Learned estimates of DFT results for real and hypothetical materials (not first-principles results)

Crystal	Symmetry	System	Method	E_vac − E_CBM [eV]
K3P (potassium phosphide)	P6_3/mmc, #194	(10-10) face, from the bulk band edges	ML-HSE06	1.3